Estimates for ideal, clean interfaces

[ML-predicted r2SCAN+rVV10] P63/mmc Pt2Si3 (0001)/Pa-3 CuS2 (110): interfacial work of separation = 1.39 J/m2